Surrogate-model predictions

estimated r2SCAN+rVV10 predicts that RbTmS2(10-11) covered by SnO(001) has an interface separation energy of 0.3 J/m².
estimated r2SCAN+rVV10 gives Ta2Ni(101) covered by Cu(111) an interface separation energy of 4.06 J/m².
estimated r2SCAN+rVV10 gives TmMg(110) covered by Mg(0001) an interface separation energy of 1.68 J/m².
estimated r2SCAN+rVV10 gives Si(111) covered by Na(111) (remark: this method failed a lab check: work of separation) an interface separation energy of 1.81 J/m².
estimated r2SCAN+rVV10 predicts that InF3(0001) covered by BaAg5(0001) (remark: this method failed a lab check: work of separation) has an interface separation energy of 1.71 J/m².
estimated r2SCAN+rVV10 gives Mo2GaC(0001) covered by ThIr5(11-21) an interface separation energy of 5.39 J/m².
estimated r2SCAN+rVV10 predicts that MgF2(101) covered by Na2HgO2(001) has an interface separation energy of 0.28 J/m².
estimated r2SCAN+rVV10 predicts that P63/mmc Hf(10-11) on P-6m2 WC(10-10) has an interface separation energy of 5.37 J/m².
estimated r2SCAN+rVV10 predicts that V(110) in contact with corundum-structured In2O3(0001) (remark: this method failed a lab check: a work of adhesion's change between two substrates) has a work of interfacial separation per unit area of 4.58 J/m².
estimated r2SCAN+rVV10 gives WSi2(001) covered by In(001) an interface separation energy of 1.6 J/m².
estimated r2SCAN+rVV10 predicts that YCuS2(001) covered by AgScSe2(10-10) has an interface separation energy of 0.85 J/m².
estimated r2SCAN+rVV10 gives Zr(0001) in contact with WO2(111) (remark: this method has passed no lab check, and failed one on pairs that react) a work of interfacial separation per unit area of 3.38 J/m².
estimated r2SCAN+rVV10 predicts that tetragonal YSi2(001) covered by ScSb(100) has an interface separation energy of 1.18 J/m².
estimated r2SCAN+rVV10 gives AlSb(111)B covered by MgI2(0001) an interface separation energy of 0.2 J/m².
estimated r2SCAN+rVV10 predicts that In4Se3(010) covered by SnF4(001) has an interface separation energy of 0.26 J/m².
estimated r2SCAN+rVV10 gives Ba2ZnAs2(010) covered by TaMoN(001) (remark: this method failed a lab check: work of separation) an interface separation energy of 0.92 J/m².